Neural-network predictions for possibly hypothetical materials

AgMnF4 in P2_1/c, temp. 300 K / ML-r2SCAN+U / isotopically pure κph 1.15 W/m·K
YSc3Bi8O18 in Fmmm, temp. 300 K / ML-r2SCAN / isotopically pure κph 2.15 W/m·K
K2GaAlSn4 in Pmm2, temperature: 300 / ML-r2SCAN+rVV10 / isotopically pure average lattice thermal conductivity at room temperature (r2SCAN, BTE) 1.20 W/m·K
Cs3FeO4 in C2/m, temp. 300 K / ML-r2SCAN / isotopically pure κph 0.68 W/m·K
Ca4CrV3O12 in I4mm, temp. 300 K / ML-r2SCAN+U / isotopically pure κph 4.4 W/m·K
Li2AlCrFe2H12 in P2_1, temperature: 300 / ML-r2SCAN / isotopically pure average lattice thermal conductivity at room temperature (r2SCAN, BTE) 5.2 W/m·K
erbium gallium garnet (Er3Ga5O12), temp. 300 K / ML-r2SCAN / isotopically pure κph 6.3 W/m·K
AcSc3N4 in I4/mmm, at 300 K / ML-r2SCAN / isotopically pure κph 3.5 W/m·K